Properties predicted by machine learning for possibly hypothetical materials (not first-principles results):

[ML-DFT-r2SCAN] calcium hexafluoroplumbate (CaPbF6) (space group R-3, no. 148): me* (∥ ab) = 1.14 m_e